At the ML-DFT (r2SCAN) level, amorphous SiO<sub>2</sub> with a Ta<sub>3</sub>Sb metal gate (remark: a learned potential made the glass; this method failed a lab check) shows an effective work function of 4.41 eV.
At the ML-r2SCAN on a learned potential's paths level, Hg diffusion via vacancies in HgP<sub>2</sub> (space group P4<sub>3</sub>2<sub>1</sub>2) (ion charge: 2, path: the easiest) shows a migration barrier of 0.73 eV.
According to ML-DFT (r2SCAN), the (11-20) surface of Sr7Cu4NiN4 (space group P-6m2) has a work function of 2.38 eV.
At the ML-r2SCAN with HSE06 band edges level, Ta replacing O (Ta<sub>O</sub>) in La<sub>2</sub>Si<sub>2</sub>O<sub>7</sub> (lanthanum disilicate) (space group C2/m) (in the growth that favours it most) (remark: further charges may be stable) shows a formation energy with Fermi level in mid gap of 3.13 eV.